A fitted model's guesses (not first-principles results)

At the ML-r²SCAN with HSE06's shift level, a-TiO₂-HfO₂-MgO (32 mol% HfO₂ and 12 mol% MgO, balance TiO₂) (remark: a learned potential made the glass; this method failed a lab check) shows an estimated optical band gap Eg from the Tauc plot of 4.19 eV.
According to ML-r²SCAN with HSE06's shift, a-Sn₀.₈In₀.₁Si₀.₁O₁.₉₅ (remark: a learned potential made the glass; this method failed a lab check) has an estimated optical band gap Eg from the Tauc plot of 2.38 eV.
According to ML-r²SCAN with HSE06's shift, a-Ge₄₅S₄₈Te₇ (remark: a learned potential made the glass; this method failed a lab check) has an estimated optical band gap Eg from the Tauc plot of 1.10 eV.
At the ML-r²SCAN with HSE06's shift level, a-SnO₂-HfO₂-ZrO₂-In₂O₃ (20.9 mol% HfO₂, 19.9 mol% ZrO₂ and 4.7 mol% In₂O₃, balance SnO₂) (remark: a learned potential made the glass; this method failed a lab check) shows an estimated optical band gap Eg from the Tauc plot of 3.42 eV.
At the ML-r²SCAN with HSE06's shift level, amorphous Al₂O₃/La₂O₃-doped SiO₂ (14.1 mol% Al₂O₃ and 3.5 mol% La₂O₃) (remark: a learned potential made the glass; this method failed a lab check) shows an estimated optical band gap Eg from the Tauc plot of 6.74 eV.
At the ML-r²SCAN with HSE06's shift level, a-HfO₂-Al₂O₃-Y₂O₃-SiO₂ (16.2 mol% SiO₂, 13.1 mol% Al₂O₃ and 11.9 mol% Y₂O₃, balance HfO₂) (remark: a learned potential made the glass; this method failed a lab check) shows an estimated optical band gap Eg from the Tauc plot of 5.76 eV.
According to ML-r²SCAN with HSE06's shift, amorphous Ga21Ge79 (remark: a learned potential made the glass; this method failed a lab check) has an estimated optical band gap Eg from the Tauc plot of 0.58 eV.
At the ML-r²SCAN with HSE06's shift level, a-Si₀.₈₂Sr₀.₁₈O₁.₈₂ (remark: a learned potential made the glass; this method failed a lab check) shows an estimated optical band gap Eg from the Tauc plot of 6.65 eV.
At the ML-r²SCAN with HSE06's shift level, a-Y₀.₈₄Te₀.₁₆O₁.₅₈ (remark: a learned potential made the glass; this method failed a lab check) shows an estimated optical band gap Eg from the Tauc plot of 4.12 eV.
At the ML-r²SCAN with HSE06's shift level, amorphous Ta29Se38Te33 (remark: a learned potential made the glass; this method failed a lab check) shows an estimated optical band gap Eg from the Tauc plot of 1.46 eV.
According to ML-r²SCAN with HSE06's shift, a-Ge₃₆In₂₇Sb₁₆Te₂₁ (remark: a learned potential made the glass; this method failed a lab check) has an estimated optical band gap Eg from the Tauc plot of 0.27 eV.
At the ML-r²SCAN with HSE06's shift level, a-HfO₂-SiO₂-Bi₂O₃ (27.7 mol% SiO₂ and 2.6 mol% Bi₂O₃, balance HfO₂) (remark: a learned potential made the glass; this method failed a lab check) shows an estimated optical band gap Eg from the Tauc plot of 5.14 eV.